Approximate values: calculated results with some random noise added.

When a pair made of Zn on a lattice site and an interstitial Cu atom (Zn_{Si}–Cu_{i}) in diamond cubic Si (Fd-3m, #227) is treated with approximate HSE, the binding energy (positive if they attract) (between neutral defects) is 1.7 eV.
Using approximate r²SCAN+rVV10 with HSE06 band edges, we find that the electron barrier from the lower sheet into the upper for a magnesium thioaluminate/antimonene heterobilayer is about 0.47 eV.
Within approximate r²SCAN+rVV10 with HSE06 band edges, the electron barrier from the lower sheet into the upper for a lead iodide/arsenene heterobilayer comes to about -0.60 eV.
According to approximate r²SCAN, the upper bound on the migration barrier (in all three dimensions) for interstitial Zn diffusion in tetragonal OSn (P4/nmm, #129, q=+2) equals about 0.9 eV.
In the case of Al on Zn's site next to Mg on Zn's site in InGaZnO4 (P2/m, an ordered alloy), the binding energy (positive if they attract) (between neutral defects) from approximate HSE is about -0.33 eV.
With approximate HSE, the transition level below conduction band (-1/-2) for a pair made of La substituting for Al and an O monovacancy (La_{Al}–V_{O}) in α-Al2O3 (R-3c, #167) is 0.1 eV.
In the case of Co migration by the vacancy mechanism in Rh (Fm-3m, fcc, on Rh's site, paired with a vacancy of Rh), the vacancy formation energy from approximate r²SCAN is 1.8 eV.
Estimated hole barrier from the first layer into the second for the Mg0.3125Zn0.6875Se/ZnTe0.3125Se0.6875 heterojunction, coherently strained to (001)-oriented GaAs (approximate HSE06 with spin–orbit coupling): about -1.0 eV.
Note that the approximate r²SCAN+rVV10 with HSE06 band edges electron barrier for P63mc MoN(10-10) on I-42m Cu2ZnGeSe4(001) (remark: this method failed a lab check: a barrier's change between two metals on one substrate) is about 0.4 eV.
For Sb in a void of the film (site 2, with 3 Ti and 6 Si as neighbours) at a contact of amorphous Ti0.50Si0.50 on Si, wide sample 7, the approximate r²SCAN (VASP, relaxed) shift of the electron barrier is about -0.02 eV.
[approximate r²SCAN] The segregation energy (from the interior of GaAs) for N replacing As at the interface between Al0.25Ga0.75As and the GaAs(001) substrate (1.56×10¹⁴ cm⁻²) is -0.40 eV.
Applied to interstitial Sb diffusion in zircon-type O4SiZr (I41/amd, #141, q=+3), approximate r²SCAN gives the upper bound on the migration barrier (in all three dimensions) as about 2.38 eV.
Entry for a pair made of Sn substituting for Hf and Y substituting for Hf (Sn_{Hf}–Y_{Hf}) in monoclinic HfO2 (P21/c, #14): approximate PBE0 transition level above valence band (0/-1) = 1.33 eV.
The entry for sample 1 of the Si/amorphous Ti0.50Si0.50 junction with Si replaced by P at site 9 of the film (neighbour shell of 6 Ti and 3 Si) records the approximate HSE06 (VASP, unrelaxed, k points: 2) segregation energy from the bulk as about -0.96 eV.
[approximate r²SCAN+rVV10 with HSE06 band edges] The conduction offset (film less substrate) for the I4/mmm Ba2ZrO4 (001)/F-43m aluminum antimonide (110) heterojunction is about 0.3 eV.
